Estimated by a model fitted to DFT

Crystal  Symmetry  Case  Method  Remark  Result
monoclinic HfO2  P21/c  nearest-neighbour configuration of Li substituting for Hf and Si on the Hf sublattice  ML-estimated HSE06  shallow levels aren't counted  thermodynamic charge transition level (-3/-4) from the valence band 5.41 eV
theta-Al2O3  C2/m  Ge on Al's site next to Hf on Al's site  estimated HSE06  -  defect-pair binding energy for Ge_Al(-1) + Hf_Al(0) → Ge_Al–Hf_Al(-1) 0.91 eV
4H-SiC  -  one Mg atom in place of a host Si atom directly beside one Cd atom in place of a host Si atom  ML-estimated HSE06  shallow levels aren't counted  energy of the +1/0 transition above the valence band top 0.11 eV
monoclinic ZrO2  P21/c  nearest-neighbour pair of substitutional Y on the Zr site and one Mg atom in place of a host Zr atom  ML-estimated HSE06  -  energy gain upon Mg_Zr(+1) + Y_Zr(-1) → Mg_Zr–Y_Zr(0) 0.76 eV